# Learned estimates of DFT results for materials that may not exist (not calculations)

Crystal; Space group; Case; Theory; Enthalpy of solution from the pure element [eV]
elemental rhodium (Rh); -; isolated Zr solute atom; ML-r2SCAN; -2.34
metallic silver (Ag); P6_3/mmc, hexagonal; isolated Si solute atom; ML-r2SCAN; 0.79
hafnium metal (Hf); P6_3/mmc, hexagonal; isolated Bi solute atom; ML-r2SCAN; -0.21
bcc elemental tantalum; -; isolated Al solute atom; ML-r2SCAN; -0.41